At the ML-r2SCANh level, CaSiO3 in C2/c (remark: without LO-TO splitting) shows a highest phonon wavenumber at q = 0 (without LO–TO splitting) of 1141 cm-1.
At the ML-r2SCAN+rVV10 level, BiInSn6Te8 in Fm-3m shows a shear modulus G of 27.5 GPa.
According to ML-r2SCAN+rVV10, a (0001) slab of Ir2Sn3S3 in R-3 has an E_surf of 1.23 J m⁻².
According to ML-HSE06, a-SiLaON (21.1 at.% Si, 18 at.% La, 44.5 at.% O and 16.5 at.% N) (remark: a learned potential made the glass) has an estimated energy gap including band tails of 4.33 eV.
At the ML-r²SCAN level, Ti2Ge3O10 in Cmm2 shows an effective hole mass of 1.81 m₀.
According to ML-r2SCAN+U, SrNi2Cl6 in P-31m has an effective hole mass of 4.6 m₀.
At the ML-r²SCAN level, a (10-17) slab of Co5SiB2 in R-3m shows a WF of 4.80 eV.
At the ML-r²SCAN level, YNi on AlGaSb2(001) shows an interfacial energy γ of -0.75 J m⁻².
At the ML-r2SCAN+rVV10 with HSE06 band edges level, BaO(100) (Fm-3m)/SrHfO3(010) (Pnma) shows a valence band offset of BaO with respect to SrHfO3 of 0.58 eV.
At the ML-r2SCAN+U level, Cs2W4O13 in P6_3 shows a shear modulus G of 40.9 GPa.
According to ML-r²SCAN, La3Ni2In3 in C2/m has a free-carrier plasma frequency of 2.91 eV.
At the ML-r2SCAN with hybrid band edges level, amorphous N0.7Ti0.3O2.35/4H-SiC (remark: a learned potential made the glass; this method failed a lab check) shows a conduction band offset (N0.7Ti0.3O2.35 relative to 4H-SiC) of 0.97 eV.
According to ML-r2SCAN+rVV10, amorphous tantalum titanium aluminum lanthanum oxide (Ta0.41Ti0.24Al0.22La0.13O2.03) (remark: a learned potential made the glass) has an E of 103 GPa.
At the ML-r2SCAN+rVV10 level, the Li3PO4(010)–Pd(001) interface (remark: this method failed a lab check) shows an interfacial cleavage energy of 0.76 J m⁻².
At the ML-r²SCAN level, TlNbB2O6 in Pna21 shows a lattice contribution to the thermal conductivity at 300 K (directional average, single isotope per element, r2SCAN + BTE) of 1.02 W/mK.
According to ML-r2SCAN with HSE06 band edges, Ni on Zn's site in Mg4AlZn2CuPoSe7 in P-1 (remark: further charges may be stable) has a (+/0) donor level above the valence band of 0.22 eV.
According to ML-r2SCAN+rVV10, CdCoS2 in R-3m has an E_f of -0.47 eV/atom.
At the ML-r²SCAN level, a (101) slab of YMo2N3 in P4/mmm shows an E_surf of 1.51 J m⁻².
At the ML-r2SCAN+rVV10 level, the (421) surface of Li4Sc6Se11 in C2 shows an E_surf of 0.61 J m⁻².
At the ML-r2SCAN with HSE06 band edges level, a vacancy on the Ti sublattice in SrTiGeO5 in C2/c (growth conditions giving the lowest defect formation energy) (remark: further charges may be stable) shows a defect formation energy with EF halfway between the VBM and CBM of 5.16 eV.
At the ML-r2SCAN+rVV10 level, C9H4ClErN2O8 in P-1 shows an electron band mass of 7.6 m₀.
At the ML-r2SCAN+U and HSE06 level, CeMg6TiTcO12 in P21 shows an ε_inf of 4.05.
According to ML-r²SCAN, MgPt3Zn2 in P4/mmm has a free-carrier plasma frequency of 7.05 eV.
According to ML-HSE06, Cu2FeScO4 in P-3m1 has an ε_inf of 5.70.
At the ML-HSE06 level, Ba2O(CN2) in Ibam shows an estimated band gap of 4.00 eV.
According to ML-r2SCAN+rVV10 with HSE06 band edges, Pnnm CuSe2(010) on P3121 Te(10-10) (remark: this method failed a lab check) has a Schottky barrier height for electrons of 0.49 eV.
According to ML-r²SCAN, a (111) slab of Ru2GeO5 in Cmc2_1 has an E_surf of 1.34 J m⁻².
At the ML-r2SCAN+rVV10 level, BaY2Te4 in Cmcm shows an effective hole mass of 0.60 m₀.
At the ML-r²SCAN level, Pa8PTe4S3 in R-3m shows a free-carrier plasma frequency of 1.81 eV.
According to ML-r2SCAN+rVV10, Li3Ca2NpSe6 in P2/m has an electron band mass of 4.0 m₀.
According to ML-r²SCAN, the Al impurity in W at T = 600 K has a free energy change per solute atom on segregation from the bulk to grain boundaries of -0.56 eV.
At the ML-r2SCAN+rVV10 level, C18H22N2O4 in P-1 shows a bulk modulus B of 13.7 GPa.